Surrogate-model predictions

film of cubic LaCd(100) on cubic PtP2(100)
functional: surrogate r2SCAN+rVV10
remark: this method failed a lab check: work of separation
work of separation W_sep: 3.23 J/m2

film of tetragonal TiSb2(110) on orthorhombic Ag2SO4(111)
functional: surrogate r2SCAN+rVV10
remark: this method failed a lab check: work of separation
work of separation W_sep: 1.31 J/m2

film of tetragonal NbAs(101) on orthorhombic CuTe(001)
functional: surrogate r2SCAN+rVV10
work of separation W_sep: 0.97 J/m2

P4/mbm Nb3Si2(100) on Imma BaAg2(011)
functional: surrogate r2SCAN+rVV10
work of separation W_sep: 1.78 J/m2

film of bcc Cr(110) on Ruddlesden-Popper Ba2ZrS4(001)
functional: surrogate r2SCAN+rVV10
remark: this method failed a lab check: work of separation
work of separation W_sep: 1.42 J/m2

film of cubic Yb(100) on cubic ZnS(100)
functional: surrogate r2SCAN+rVV10
remark: this method failed a lab check: work of separation
work of separation W_sep: 2.33 J/m2

film of AuCu3-type TmIn3(110) on hexagonal Si3N4(10-10)
functional: surrogate r2SCAN+rVV10
remark: this method failed a lab check: work of separation
work of separation W_sep: 2.37 J/m2

film of cubic ScPd3(111) on tetragonal YSi2(001)
functional: surrogate r2SCAN+rVV10
work of separation W_sep: 3 J/m2

I-42d ZnSnP2(100) on P4/nmm BaHfN2(001)
functional: surrogate r2SCAN+rVV10
work of separation W_sep: 1.05 J/m2

film of cubic Yb(111) on hexagonal Na3P(0001)
functional: surrogate r2SCAN+rVV10
remark: this method failed a lab check: work of separation
work of separation W_sep: 0.83 J/m2

film of cubic LaZn(110) on α-Po(100)
functional: surrogate r2SCAN+rVV10
work of separation W_sep: 1.6 J/m2

Sc(0001) on Ti5Si3(10−10)
functional: surrogate r2SCAN+rVV10
remark: this method has passed no lab check, and failed one on pairs that react
work of separation W_sep: 3.26 J/m2

film of bcc Nb(100) on Heusler Co2FeSi(111)
functional: surrogate r2SCAN+rVV10
work of separation W_sep: 4.98 J/m2

Ru(0001) on Ga2O3(0001) (corundum structure)
functional: surrogate r2SCAN+rVV10
remark: this method failed a lab check: a work of adhesion's change between two substrates
work of separation W_sep: 1.62 J/m2

Cd(0001) on HfGeO4(112)
functional: surrogate r2SCAN+rVV10
remark: this method failed a lab check: a work of adhesion's change between two substrates
work of separation W_sep: 0.92 J/m2

film of orthorhombic AuSn4(001) on hexagonal VP(10-10)
functional: surrogate r2SCAN+rVV10
work of separation W_sep: 1.25 J/m2